# A fitted model's guesses for materials that may not exist

According to ML-r2SCAN+rVV10 with HSE06 band edges, the AuAl2(111)/single-layer SnO junction (remark: this method failed a lab check) has a Schottky barrier Φn of 1.62 eV. At the ML-r²SCAN level, Al2Fe4O9 (space group #12) shows a rigidity modulus of 81 GPa.